Surrogate-model predictions

| formula | space group | case | theory | result |
|---|---|---|---|---|
| alpha-quartz SiO2 | P3221 | extra Li atom between lattice sites with P at a site normally held by Si as its nearest neighbour | ML-estimated HSE06 | binding energy of the complex formed via P_Si(-1) + Li_i(+1) → P_Si–Li_i(0) 2.1 eV |
| 4H-SiC | P63mc | S occupying one C site immediately neighbouring S on the C sublattice | estimated HSE06 | charge-neutral pair binding energy 0.27 eV |
| monoclinic ZrO2 | - | Be on Zr's site next to In on Zr's site | ML-predicted HSE06 | pair binding energy (Be_Zr(+1) + In_Zr(0) → Be_Zr–In_Zr(+1)) 1.15 eV |
| zircon-type HfSiO4 | - | S on the O sublattice as a nearest neighbour of one Sb atom in place of a host Si atom | ML-predicted HSE06 | reaction energy gain for S_O(+4) + Sb_Si(+1) → S_O–Sb_Si(+5) -0.9 eV |